Surrogate-model predictions

{"formula": "o-HfO2", "sg": "Pca21", "case": "O–Ni complex (O_i–Ni_i)", "xc": "ML-predicted hybrid DFT (HSE06)", "binding energy (positive if they attract) (Ni_i(+3) + O_i(0) → Ni_i–O_i(+3)) [eV]": 0.34}
{"formula": "hexagonal GaN", "case": "W–Cl complex (W_Ga–Cl_N)", "xc": "surrogate hybrid DFT (HSE06)", "binding energy (positive if they attract) (Fermi level at the valence band's top) [eV]": -2.59}